formula & space group & method & remark & highest-frequency Γ mode without LO–TO splitting [1/cm] \\
\hline
FeK$_{4}$O$_{4}$ & P4$_{2}$/nmc & ML-r2SCAN+U & without LO-TO splitting & 697 \\